The numbers that follow are not calculations or measurements: all are machine-learned estimates of what the specified method would give. Some random noise has been added.

The entry for substitutional P on the Sr site next to a single Fe interstitial in tetragonal SrTiO3 records the ML-predicted HSE06 pairing energy (isolated neutral defects minus neutral pair, positive if bound) as 2.6 eV.
Property: neutral binding energy (referenced to the two isolated neutral defects, positive if pairing is favoured); system: interstitial Cu and P substituting for Zn in adjacent positions in the ZnS (F-43m) lattice; ML-predicted HSE06 value: 2.38 eV.
For a defect pair in ZnS with As at a site normally held by S next to a single Si atom replacing S, the ML-predicted HSE06 pair stabilization energy (energy saved by combining two neutral defects into a neutral complex) is about 1.0 eV.
In this work, the binding energy for H at a site normally held by O and the Sb_O substitutional defect in adjacent positions in the zircon, ZrSiO4 lattice (remark: all defects neutral) at the ML-predicted HSE06 level is about -0.33 eV.
As for the Sc_i defect and S at a site normally held by P on neighbouring sites in zinc-blende InP, the neutral binding energy (referenced to the two isolated neutral defects, positive if pairing is favoured) with ML-predicted HSE06 comes out at 0.15 eV.
If you need the neutral-state binding energy for the first-neighbour pair formed by the S interstitial and the Li_i defect in tetragonal SrTiO3, ML-predicted HSE06 gives about 2.8 eV.
